Estimated by a model fitted to DFT

estimated HSE06 run on monoclinic HfO2, In_Hf-Te_O pair finished: binding energy (attraction positive) for In_Hf(-1) + Te_O(0) → In_Hf–Te_O(-1) = 0.69 eV